Estimates for ideal, clean interfaces

1. I4/mmm MoSi2(001) on Pm-3m Cu3Au(100): surrogate r²SCAN+rVV10 work of separation W$_{sep}$ 3.8 J m-2
2. Fm-3m MgSe(100) on Fm-3m RbF(100): surrogate r²SCAN+rVV10 work of separation W$_{sep}$ 0.55 J m-2
3. loellingite iron diarsenide (010) grown on rhombohedral strontium cyanamide (01$\bar{1}$2): surrogate r²SCAN+rVV10 work of separation W$_{sep}$ 0.35 J m-2
4. silicon carbide (100) (F$\bar{4}$3m) grown on half-Heusler TaRuSb (100): surrogate r²SCAN+rVV10 work of separation W$_{sep}$ 4.45 J m-2
5. I4/mmm Mn3Ga(001) on Pm-3m Cu3Au(111): surrogate r²SCAN+rVV10 work of separation W$_{sep}$ 3.01 J m-2
6. CsCl-type YbIn (111) grown on tetragonal TiGa$_3$ (101): surrogate r²SCAN+rVV10 work of separation W$_{sep}$ 2.26 J m-2
7. monoclinic CuAl (10$\bar{1}$) grown on trigonal BaMg$_2$Sb$_2$ (0001): surrogate r²SCAN+rVV10 (remark: this method failed a lab check: work of separation) work of separation W$_{sep}$ 1.55 J m-2
8. bcc vanadium (110) grown on rhombohedral KTbS$_2$ (10$\bar{1}$4): surrogate r²SCAN+rVV10 (remark: this method failed a lab check: work of separation) work of separation W$_{sep}$ 2.07 J m-2